Estimated by a model fitted to DFT

- hexagonal La2O3 (space group P-3m1), single La vacancy paired with substitutional Cu on the La site at nearest-neighbour distance: estimated HSE06 (remark: shallow levels aren't counted) -4/-5 charge-state transition energy above the VBM 2.42 eV
- low quartz (SiO2), N on O's site next to Te on O's site: estimated HSE06 (remark: shallow levels aren't counted) thermodynamic charge transition level (+1/0) from the valence band 3.2 eV